Output of a DFT surrogate for known or invented materials (not first-principles results):

Task: estimate the ML-r²SCAN+rVV10 result for ZrLiF6 (No. 2) (remark: without LO-TO splitting).
Answer: highest phonon wavenumber at q = 0 (without LO–TO splitting) 642 cm^-1

Task: estimate the ML-r²SCAN with hybrid band edges result for the a-Sc0.6Al0.4O0.91N0.39/monolayer WSe2 heterojunction (remark: a learned potential made the glass; this method failed a lab check).
Answer: conduction band offset (insulator relative to the semiconductor) 1.71 eV

Q: What does ML-r2SCAN give for ZrVGaIr (No. 66)?
A: The average linear thermal expansion coefficient at room temperature is 8.4 ppm/°C.

Task: estimate the ML model of a dielectric-dependent hybrid + spin-orbit coupling result for the PbTiO3/BiGaO3 interface, pseudomorphic on LaAlO3(001) (remark: this method failed a lab check).
Answer: ΔEv (first layer relative to the second layer) 0.26 eV

Q: What does ML-r2SCAN give for a dilute In dopant in Pd?
A: The solution energy relative to the elemental solute is -2.00 eV.

Q: What does ML-r²SCAN+rVV10 give for GeTe3As2N (No. 14)?
A: The estimated energy gap is 0.36 eV.

Task: estimate the ML-r2SCAN result for ZnAl16Sn7O32 (No. 6).
Answer: r2SCAN-calculated ε_inf 3.37

Q: What does ML-HSE06 + spin-orbit coupling give for the InAs/Hg0.125Mg0.875S0.25Se0.4375Te0.3125 interface, pseudomorphic on GaSb(110) (remark: this method failed a lab check)?
A: The ΔEc (second layer relative to the first layer) is 0.98 eV.

Q: What does ML-r²SCAN with HSE06 band edges give for the HfRh3–InGaP2(001) interface (remark: this method failed a lab check)?
A: The φBn is 0.79 eV.

Task: estimate the ML-r²SCAN+rVV10 result for Cs2LaYSe4 (No. 10).
Answer: electron band mass 0.55 m0

Q: What does ML-r2SCAN give for crystalline Pt3Cr in contact with a-HfO2 (remark: a learned potential made the glass; this method failed a lab check)?
A: The EWF is 4.99 eV.

Q: What does ML-r2SCAN give for Sc4MgRh3 (No. 51)?
A: The bulk modulus B is 105 GPa.

Q: What does ML-r²SCAN+rVV10 give for non-crystalline Zr0.68La0.23Hf0.09O1.89 (remark: a learned potential made the glass)?
A: The formation energy E_f is -3.71 eV/atom.

Q: What does ML-r2SCAN give for NaSrBr3 (R3c) (temperature: 300)?
A: The direction-averaged phonon thermal conductivity of the isotopically pure crystal at room temperature from the Boltzmann transport equation with r2SCAN is 0.72 W m-1 K-1.

Q: What does ML-DD-RSH-CAM give for Ca5(PO4)3F (No. 82)?
A: The estimated energy gap is 9.95 eV.

Task: estimate the ML-PBE0 result for the Nb_{Hf} defect in ferroelectric orthorhombic HfO2 (remark: further charges may be stable).
Answer: charge-state transition level (0/-) referenced to the VBM 4.44 eV

Task: estimate the ML-r2SCAN result for a (131)-oriented surface of CeRh4V (No. 65).
Answer: work function φ 4.01 eV

Task: estimate the ML-r2SCAN result for a (11-1)-oriented surface of Ag2Ga2TeSe3 (No. 5).
Answer: specific surface energy 0.32 J m⁻²

Task: estimate the ML-r²SCAN+rVV10 with HSE06 band edges result for the Si_{i} defect in Li2YSiN3 (No. 12) (in the growth environment that most promotes this defect) (remark: further charges may be stable).
Answer: E_form (EF at midgap) 4.13 eV

Task: estimate the ML-r2SCAN result for a (010)-oriented surface of MgPd8Ga2 (No. 12).
Answer: work function φ 4.62 eV

Q: What does ML-r²SCAN+rVV10 give for non-crystalline Nb0.05S0.95 (remark: a learned potential made the glass)?
A: The Young's modulus of elasticity is 11.2 GPa.

Task: estimate the ML-r²SCAN+rVV10 result for non-crystalline Te0.64Ge0.23Ti0.13O2 (remark: a learned potential made the glass).
Answer: formation energy E_f -1.50 eV/atom

Task: estimate the ML-r²SCAN+rVV10 result for a film of AuI(001) (P4_2/ncm) on CaHBr(001) (P4/nmm) (remark: this method failed a lab check).
Answer: work per unit area to separate the interface into two free surfaces 0.17 J m⁻²

Task: estimate the ML-r2SCAN result for Tl2Zn3Se4 (No. 72).
Answer: electron band mass 0.32 m0

Task: estimate the ML-r2SCAN result for Sc2S3 (No. 12) (remark: without LO-TO splitting).
Answer: highest phonon wavenumber at q = 0 (without LO–TO splitting) 365 cm^-1

Task: estimate the ML-r2SCAN result for Sr2Rh3FeSn4 (No. 115).
Answer: bulk modulus B 88 GPa

Task: estimate the ML-r2SCAN result for TcLa in contact with a-HfO2 (remark: a learned potential made the glass; this method failed a lab check).
Answer: EWF 3.30 eV

Q: What does ML-r²SCAN+U give for Ra2FeWO6 (I4/mmm) (remark: without LO-TO splitting)?
A: The highest phonon wavenumber at q = 0 (without LO–TO splitting) is 784 cm^-1.

Task: estimate the ML-r²SCAN+rVV10 result for a (001)-oriented surface of Sc3SbTe6 (No. 11) (from the bulk band edges).
Answer: ionisation energy 5.03 eV

Q: What does ML-r2SCAN give for V2CrGa2 (No. 12)?
A: The estimated energy gap is 0.00 eV.

Q: What does ML-r²SCAN+rVV10 with HSE06 band edges give for the MgWO4(110) (P2/c)/SnO2(100) (P4_2/mnm) heterojunction?
A: The ΔEv (film relative to the substrate) is -0.05 eV.

Q: What does ML-r2SCAN give for crystalline NiCr in contact with a-Al2O3, interfacial oxygen 7 nm⁻² (remark: a learned potential made the glass; this method failed a lab check)?
A: The EWF is 5.60 eV.